Machine-learning estimates, not calculations

TiAl(101) on Si-ended CoSi(111) (FeSi structure) by ML-estimated r²SCAN+rVV10 (remark: this method has passed no lab check, and failed one on pairs that react) -> reversible work per unit area to separate the interface into two free surfaces 3.79 J/m²
LaMg2(100)/MoSi2(001) by ML-estimated r²SCAN+rVV10 -> work per unit area to separate the interface into two free surfaces 2.85 J/m²
Ca(110)/Ba3SnO(110) by ML-estimated r²SCAN+rVV10 -> work per unit area to separate the interface into two free surfaces 0.8 J/m²
Gd2BiO2(103)/Pt(110) by ML-estimated r²SCAN+rVV10 -> work per unit area to separate the interface into two free surfaces 2.84 J/m²
RuAl(100)/WB2(10-12) by ML-estimated r²SCAN+rVV10 -> work per unit area to separate the interface into two free surfaces 5.57 J/m²
ZrTe(10-11)/YbIn(111) by ML-estimated r²SCAN+rVV10 -> work per unit area to separate the interface into two free surfaces 1.99 J/m²
Nb3Te(110)/SnSe(100) (Pnma) by ML-estimated r²SCAN+rVV10 (remark: this method failed a lab check: work of separation) -> work per unit area to separate the interface into two free surfaces 2.48 J/m²
Zr(10-10)/LaNi2(100) by ML-estimated r²SCAN+rVV10 -> work per unit area to separate the interface into two free surfaces 3.5 J/m²
Sb2Te(0001)/tetragonal HfO2(001) by ML-estimated r²SCAN+rVV10 (remark: this method failed a lab check: work of separation) -> work per unit area to separate the interface into two free surfaces 0.37 J/m²
PaIr3(100)/V5Si3(100) by ML-estimated r²SCAN+rVV10 -> work per unit area to separate the interface into two free surfaces 5.57 J/m²
CoB(001)/TiN(100) by ML-estimated r²SCAN+rVV10 -> work per unit area to separate the interface into two free surfaces 2.64 J/m²
Mg2Si(110)/Cu3NbSe4(110) by ML-estimated r²SCAN+rVV10 -> work per unit area to separate the interface into two free surfaces 0.94 J/m²
SrCaGe(001)/Ag2BaGeS4(110) by ML-estimated r²SCAN+rVV10 -> work per unit area to separate the interface into two free surfaces 1.48 J/m²
Ag(111) on top of C49-structured HfSi2(101) by ML-estimated r²SCAN+rVV10 (remark: this method has passed no lab check, and failed one on pairs that react) -> reversible work per unit area to separate the interface into two free surfaces 2.05 J/m²
LaRh2(111)/La10Si8O3(10-10) by ML-estimated r²SCAN+rVV10 -> work per unit area to separate the interface into two free surfaces 2.56 J/m²
cubic C(110)/SrMoO4(112) by ML-estimated r²SCAN+rVV10 -> work per unit area to separate the interface into two free surfaces 0.9 J/m²
Sc5Si3(0001)/CaI2(0001) by ML-estimated r²SCAN+rVV10 (remark: this method failed a lab check: work of separation) -> work per unit area to separate the interface into two free surfaces 0.43 J/m²
Fd-3m ZnRh2O4(100) on F-43m NbRuSb(100) by ML-estimated r²SCAN+rVV10 -> work per unit area to separate the interface into two free surfaces 3.43 J/m²
Rh(111) on top of rhombohedral trifluoride-structured AlF3(10−10) by ML-estimated r²SCAN+rVV10 (remark: this method failed a lab check: a work of adhesion's change between two substrates) -> reversible work per unit area to separate the interface into two free surfaces 0.25 J/m²
Nb(100)/MgGeN2(100) by ML-estimated r²SCAN+rVV10 (remark: this method failed a lab check: work of separation) -> work per unit area to separate the interface into two free surfaces 2.9 J/m²
LaCu2(10-11)/TiRe(110) by ML-estimated r²SCAN+rVV10 -> work per unit area to separate the interface into two free surfaces 3.2 J/m²
Ru2Si(010)/Li(110) by ML-estimated r²SCAN+rVV10 -> work per unit area to separate the interface into two free surfaces 2.39 J/m²
Co2FeAl(111)/RbDyO2(0001) by ML-estimated r²SCAN+rVV10 (remark: this method failed a lab check: work of separation) -> work per unit area to separate the interface into two free surfaces 0.41 J/m²
Fm-3m ScSb(100) on I4/mmm Ca4Bi2O(001) by ML-estimated r²SCAN+rVV10 (remark: this method failed a lab check: work of separation) -> work per unit area to separate the interface into two free surfaces 0.56 J/m²
Na(100)/BaAgP(10-12) by ML-estimated r²SCAN+rVV10 (remark: this method failed a lab check: work of separation) -> work per unit area to separate the interface into two free surfaces 0.64 J/m²
Pt3Te4(0001)/Cu2SiS3(010) by ML-estimated r²SCAN+rVV10 (remark: this method failed a lab check: work of separation) -> work per unit area to separate the interface into two free surfaces 0.29 J/m²
Ca(110)/ZnSe(110) by ML-estimated r²SCAN+rVV10 (remark: this method failed a lab check: work of separation) -> work per unit area to separate the interface into two free surfaces 1.69 J/m²
SiC(100) (F-43m)/CuScS2(11-20) by ML-estimated r²SCAN+rVV10 -> work per unit area to separate the interface into two free surfaces 2.8 J/m²
tetragonal YSi2(001)/NaErS2(10-14) by ML-estimated r²SCAN+rVV10 (remark: this method failed a lab check: work of separation) -> work per unit area to separate the interface into two free surfaces 0.65 J/m²
TaB2(10-11)/Fe2B(101) by ML-estimated r²SCAN+rVV10 -> work per unit area to separate the interface into two free surfaces 3.39 J/m²
PdHg(110)/FeSn(10-10) by ML-estimated r²SCAN+rVV10 -> work per unit area to separate the interface into two free surfaces 1.93 J/m²
α-W(110)/Ta2N(0001) by ML-estimated r²SCAN+rVV10 -> work per unit area to separate the interface into two free surfaces 6.68 J/m²